ML estimates (not simulated directly)

At the ML-r²SCAN level, BaPaTaO6 [P312] shows a hole mass of 2.48 m_0. According to ML-r²SCAN, rhombohedral SrPt$_2$CuMg$_4$ [R$\bar{3}$m] has an intraband plasma frequency of 4.87 eV. According to ML-r²SCAN, Nb15MoSe40Cl [C2] has a bulk modulus of 24.3 GPa. According to ML-r²SCAN, monoclinic Ca$_3$ScAlGeS$_8$ [Pc] has a modulus of elasticity in shear of 22.4 GPa. According to ML-r²SCAN with HSE06 band edges, the HfSi$_2$/β-Ga$_2$O$_3$(010) metal-semiconductor junction (remark: this method failed a lab check) has a φ$_{Bn}$ of 0.08 eV. According to ML-r²SCAN, monoclinic Na$_2$Zr$_3$CuO(001) [C2/m] has a surface energy of 0.28 J/m2. At the ML-r²SCAN level, a neutral Y vacancy in Y5AuGa4 [P4/mmm] (Y-rich) shows a formation enthalpy of 1.62 eV. According to ML-r²SCAN, a film of crystalline TaMoN$_2$ on a-Al$_2$O$_3$ (remark: a learned potential made the glass; this method failed a lab check) has an effective metal work function of 4.86 eV. At the ML-r²SCAN+rVV10 level, monoclinic Bi$_3$S$_4$Br [C2/m] shows an average electron effective mass of 0.30 m_0. At the ML-r²SCAN with HSE06 band edges level, N on O's site in InAl7O12 [P-1] (in the growth that favours it most) (remark: further charges may be stable) shows a defect formation energy at mid-gap of 3.06 eV. According to ML-r²SCAN+rVV10, Si3PH9 [P21/c] has an estimated band gap E$_g$ of 4.49 eV. At the ML-r²SCAN level, non-crystalline Pb$_{24.5}$Si$_{11.6}$Sn$_{5.4}$O$_{58.5}$ (remark: a learned potential made the glass) shows a static dielectric constant ε$_0$ of 15.4. At the ML-r²SCAN+rVV10 with HSE06 band edges level, a Li(111) contact to Si$_2$N$_2$O(100) (remark: this method failed a lab check) shows a φ$_{Bn}$ of 2.79 eV. According to ML-r²SCAN+rVV10, a neutral Lu vacancy in Lu2OTe2 [P4/nmm] (Lu-rich) has a formation enthalpy of 6.95 eV. At the ML-r²SCAN level, orthorhombic Ca$_3$ZnO$_4$ [Cmmm] shows an optical dielectric constant calculated with r2SCAN of 3.86. According to ML-HSE06 with spin–orbit coupling, Ga$_{0.625}$Al$_{0.375}$As/AlAs grown on AlSb(001) (remark: this method failed a lab check) has a band offset VBM(Al$_{0.375}$Ga$_{0.625}$As) − VBM(AlAs) of 0.34 eV.